amorphous Al65B22Hf13 oxide by ML-r²SCAN+rVV10 (remark: a learned potential made the glass) → formation energy per atom -3.1 eV per atom
SiO2–K2O–Al2O3–MgO glass (49.7 mol% SiO2, 15.7 mol% K2O, 15 mol% Al2O3, 19.6 mol% MgO) by ML-r²SCAN with HSE06's shift (remark: a learned potential made the glass; this method failed a lab check) → estimated optical band gap (Tauc) 5.7 eV